O-terminated diamond(001)–Ni2P interface by ML-r2SCAN with HSE06 band edges (remark: this method failed a lab check) → Φ_Bn 3.01 eV
amorphous Si57Sr32Al11 oxide by ML-HSE06 (remark: a learned potential made the glass) → estimated electronic gap counting tail states 5.41 eV